Within ML-r2SCAN, RhAs on GaN(10-10) is found to have an interface energy of 1.64 J/m². Within ML-r2SCAN, Re on Si(110), with segregated Ge is found to have an interface energy of 0.94 J/m². Within ML-r2SCAN, ZnO(0001̄) contacted by TiPt₈ is found to have an interface energy of 0.91 J/m². Within ML-r2SCAN, YPt2 on BAs(110) is found to have an interface energy of 0.81 J/m². GaSb(110) contacted by YGa₆ was studied in ML-r2SCAN, where its interface energy equals 0.29 J/m². Within ML-r2SCAN, Si(111) contacted by CaAu₅ is found to have an interface energy of 0.19 J/m². Within ML-r2SCAN, AlAs(110) contacted by CuAl₂ is found to have an interface energy of 1.07 J/m². Within ML-r2SCAN, ZrW2 on Ge(110) is found to have an interface energy of 0.14 J/m².